Machine-learning estimates, not calculations

Crystal  Space group  System  Method  Result
monoclinic ZrO2  -  vacancy-assisted Al on Zr sites (with V_Zr) in charge state -5  ML-HSE06  migration barrier 2.62 eV
polar orthorhombic HfO2  -  As_int in charge state 0  surrogate r2SCAN  migration barrier 1.08 eV
rutile GeO2  -  mobile interstitial N in the +3 charge state  estimated r2SCAN  migration energy 1.15 eV
α-Al2O3  -  -2 state of C(Al) diffusing via V(Al)  ML-predicted HSE06  migration enthalpy 2.56 eV
HfSiO4  I41/amd  Ta migration by the interstitial mechanism, zircon-type, charge +3  estimated r2SCAN  migration barrier 0.6 eV
C  -  interstitial Fe atom carrying total charge +2, diamond-cubic  ML-estimated r2SCAN  diffusion barrier 2.18 eV
zinc-blende InP  -  H_int, q = -1  surrogate r2SCAN  kinetic barrier to long-range diffusion 1.08 eV
GaSb  -  Co_i [0], zinc-blende  ML-r2SCAN  migration barrier 0.23 eV
GaAs  -  F on As moving with a neighbouring V_As in the -1 charge state, zinc-blende  estimated HSE06  kinetic barrier to long-range diffusion 2.58 eV
GaP  F-43m  Lu in interstitial configuration carrying total charge +3, zinc-blende  ML-predicted r2SCAN  migration energy 1.73 eV
In0.5Ga0.5As, with In and Ga in alternate (001) planes (the real alloy is mostly random)  -  diffusing Hf interstitials carrying total charge +2  ML-estimated r2SCAN  long-range migration barrier 1.15 eV
CdTe  -  I_Te–V_Te pair carrying total charge +2, zinc-blende  ML-estimated r2SCAN  migration enthalpy 1.42 eV
zinc-blende AlAs  -  S on interstitial sites, q = 0  estimated r2SCAN  kinetic barrier to long-range diffusion 1.06 eV
Co  P63/mmc  Ni_Co–V_Co complex, hcp  ML-r2SCAN  migration barrier 0.82 eV
rhombohedral YOF  -  C atom at an interstitial site with charge +2  surrogate r2SCAN  rate-limiting migration barrier 1.19 eV
Ge  Fd-3m  Si_int in charge state +2, diamond-cubic  ML-predicted r2SCAN  migration barrier 1.1 eV
4H-SiC  -  N interstitial with charge +2  ML-r2SCAN  hopping barrier for long-range diffusion 1.85 eV
crystalline InGaZnO4, with Ga and Zn ordered in rows  -  diffusing Ti interstitials [+2]  estimated r2SCAN  migration energy 1.14 eV
TiO2  I41/amd  interstitial nickel diffusion, anatase, charge +1  estimated HSE06  kinetic barrier to long-range diffusion 0.61 eV
Si  -  Nb_Si with a neighbouring V_Si with charge 0, diamond-cubic  surrogate HSE06  migration barrier 2.11 eV
α-quartz SiO2  -  H atom at an interstitial site carrying total charge -1  ML-estimated r2SCAN  migration barrier 0.74 eV
zinc-blende ZnTe  -  Be atom at an interstitial site in charge state 0  ML-predicted r2SCAN  activation energy for migration 0.67 eV
fcc Pt  -  F_i  ML-r2SCAN  migration barrier 0.97 eV
Sc2O3  Ia-3  vacancy-mediated Ni diffusion, bixbyite, on Sc's site, paired with a vacancy of Sc, charge -2  ML-predicted r2SCAN  migration energy 2.42 eV
wurtzite GaN  -  diffusing Se interstitials in the 0 charge state  surrogate r2SCAN  migration energy 1.24 eV
ZnSe  F-43m  Ga interstitial in the -1 charge state, zinc-blende  ML-estimated r2SCAN  energy barrier for diffusion (excluding formation) 0.91 eV
TiC  -  vacancy-mediated Zr_C (V_C partner), rock-salt  estimated r2SCAN  long-range migration barrier 5.27 eV
ZrSiO4  I41/amd  S_O–V_O complex [+2], zircon-type  estimated HSE06  long-range migration barrier 2.47 eV
LiTaO3  R3c  vanadium migration by the interstitial mechanism, rhombohedral, charge +3  ML-predicted r2SCAN  migration barrier 2.08 eV
Cu2O  -  Ti atom at an interstitial site in charge state +3, cuprite  ML-estimated HSE06  diffusion barrier 0.87 eV
Cu  -  Cu-vacancy-assisted migration of Cu-site vanadium  ML-estimated DFT-r2SCAN  migration barrier 0.74 eV
CaF2  Fm-3m  vacancy-mediated N diffusion, fluorite-type, on F's site, paired with a vacancy of F, charge -1  surrogate r2SCAN  migration barrier 1.43 eV